Estimated by a model fitted to DFT

{"compound": "Im-3m W(110) on P-31m SrSb2O6(11-20)", "method": "ML-estimated r2SCAN+rVV10", "remark": "this method failed a lab check: work of separation", "work of interfacial separation [J/m²]": 3.4}
{"compound": "P-3m1 Sm2O2S(0001) on Fm-3m K2SnCl6(111)", "method": "ML-estimated r2SCAN+rVV10", "work of interfacial separation [J/m²]": 0.6}
{"compound": "Er2O2Se(0001) [P-3m1]/CuAlS2(101) [I-42d]", "method": "ML-estimated r2SCAN+rVV10", "work of interfacial separation [J/m²]": 0.7}
{"compound": "CaF2(110) [Fm-3m]/NaCl(110) [Fm-3m]", "method": "ML-estimated r2SCAN+rVV10", "work of interfacial separation [J/m²]": 0.8}
{"compound": "Cr(110)/TiC(001) (rock salt structure) interface", "method": "ML-estimated r2SCAN+rVV10", "remark": "this method has passed no lab check, and failed one on pairs that react", "work of separation (WoS) [J/m²]": 3.5}
{"compound": "Pt2Ge(10-10) [P-62m]/MgGeO3(110) [C2/c]", "method": "ML-estimated r2SCAN+rVV10", "remark": "this method failed a lab check: work of separation", "work of interfacial separation [J/m²]": 0.9}
{"compound": "Ni(111) on V-ended V3Si(001) (A15 structure)", "method": "ML-estimated r2SCAN+rVV10", "remark": "this method has passed no lab check, and failed one on pairs that react", "work of separation (WoS) [J/m²]": 4.3}
{"compound": "YScO3(100) [Pnma]/KF(100) [Fm-3m]", "method": "ML-estimated r2SCAN+rVV10", "work of interfacial separation [J/m²]": 0.7}
{"compound": "ThN(100) [Fm-3m]/SrGd2O4(001) [Pnma]", "method": "ML-estimated r2SCAN+rVV10", "remark": "this method failed a lab check: work of separation", "work of interfacial separation [J/m²]": 1.5}
{"compound": "HfH2(101) [I4/mmm]/RbSmO2(10-14) [R-3m]", "method": "ML-estimated r2SCAN+rVV10", "remark": "this method failed a lab check: work of separation", "work of interfacial separation [J/m²]": 0.8}
{"compound": "Ce(001)/V2C(110) (ζ-Fe2N structure) interface", "method": "ML-estimated r2SCAN+rVV10", "remark": "this method has passed no lab check, and failed one on pairs that react", "work of separation (WoS) [J/m²]": 3.4}
{"compound": "AgMg(110)/Si-terminated Mo5Si3(110) (W5Si3 structure) interface", "method": "ML-estimated r2SCAN+rVV10", "remark": "this method has passed no lab check, and failed one on pairs that react", "work of separation (WoS) [J/m²]": 2}
{"compound": "Ibam Ba2ZnSb2(010) on P63mc CdS(11-20)", "method": "ML-estimated r2SCAN+rVV10", "work of interfacial separation [J/m²]": 0.9}
{"compound": "TbTe(100) [Fm-3m]/C(111) [Fd-3m]", "method": "ML-estimated r2SCAN+rVV10", "remark": "this method failed a lab check: work of separation", "work of interfacial separation [J/m²]": 3}
{"compound": "Fm-3m Al(110) on C2/c LuNbO4(22-1)", "method": "ML-estimated r2SCAN+rVV10", "remark": "this method failed a lab check: work of separation", "work of interfacial separation [J/m²]": 1}
{"compound": "Co2MnSn(110) [Fm-3m]/TiN(100) [Fm-3m]", "method": "ML-estimated r2SCAN+rVV10", "work of interfacial separation [J/m²]": 2.3}